amorphous Ti0.5Ga0.5O1.07N0.46 on Ge
functional: ML-r2SCAN with hybrid band edges
remark: a learned potential made the glass; this method failed a lab check
electron barrier: 1.10 eV

SiGe covered by a-InTaO4
functional: ML-r2SCAN with hybrid band edges
remark: a learned potential made the glass; this method failed a lab check
electron barrier: 0.42 eV

4H-SiC covered by a-Al0.8Ti0.2O1.37N0.15
functional: ML-r2SCAN with hybrid band edges
remark: a learned potential made the glass; this method failed a lab check
electron barrier: 0.35 eV

InAs covered by a-Ge2O3
functional: ML-r2SCAN with hybrid band edges
remark: a learned potential made the glass; this method failed a lab check
electron barrier: 2.27 eV

amorphous HfSiO4 on InSb
functional: ML-r2SCAN with hybrid band edges
remark: a learned potential made the glass; this method failed a lab check
electron barrier: 4.04 eV

amorphous GaNbO4 on monolayer WS2
functional: ML-r2SCAN with hybrid band edges
remark: a learned potential made the glass; this method failed a lab check
electron barrier: 0.46 eV

1L WSe2 covered by a-Ge0.7Si0.3O2
functional: ML-r2SCAN with hybrid band edges
remark: a learned potential made the glass; this method failed a lab check
electron barrier: 0.52 eV

4H-SiC covered by a-Y0.9Ta0.1O1.6
functional: ML-r2SCAN with hybrid band edges
remark: a learned potential made the glass; this method failed a lab check
electron barrier: 0.03 eV

4H-SiC covered by a-P0.8Hf0.2O2.4
functional: ML-r2SCAN with hybrid band edges
remark: a learned potential made the glass; this method failed a lab check
electron barrier: 4.10 eV

GaN covered by a-Nb0.6Dy0.4O2.1
functional: ML-r2SCAN with hybrid band edges
remark: a learned potential made the glass; this method failed a lab check; 4f levels left out
electron barrier: 1.05 eV

amorphous B0.6As0.4O1.9 on 4H-SiC
functional: ML-r2SCAN with hybrid band edges
remark: a learned potential made the glass; this method failed a lab check
electron barrier: 2.31 eV

4H-SiC covered by a-Zr0.8Be0.2O1.8
functional: ML-r2SCAN with hybrid band edges
remark: a learned potential made the glass; this method failed a lab check
electron barrier: 0.45 eV

GaN covered by a-Mg0.6Ti0.4O1.97N0.22
functional: ML-r2SCAN with hybrid band edges
remark: a learned potential made the glass; this method failed a lab check
electron barrier: 1.19 eV

GaAs covered by a-La0.6Al0.4O1.5
functional: ML-r2SCAN with hybrid band edges
remark: a learned potential made the glass; this method failed a lab check
electron barrier: 2.17 eV

Si covered by a-Dy0.8Mg0.2O1.4
functional: ML-r2SCAN with hybrid band edges
remark: a learned potential made the glass; this method failed a lab check; 4f levels left out
electron barrier: 1.58 eV

GaN covered by a-Ti0.6Pr0.4O1.1N0.47
functional: ML-r2SCAN with hybrid band edges
remark: a learned potential made the glass; this method failed a lab check; 4f levels left out
electron barrier: 0.67 eV